Task: estimate the ML-r2SCAN result for PbBi2O4 (space group P21) (temperature: 300).
Answer: isotropic average of the lattice thermal conductivity tensor at 300 K without isotopic disorder (phonon Boltzmann equation, r2SCAN meta-GGA) 1.07 W m⁻¹ K⁻¹

Task: estimate the ML-r2SCAN result for InLi2BS4 (space group I-4, tetragonal) (temperature: 300).
Answer: isotropic average of the lattice thermal conductivity tensor at 300 K without isotopic disorder (phonon Boltzmann equation, r2SCAN meta-GGA) 8.2 W m⁻¹ K⁻¹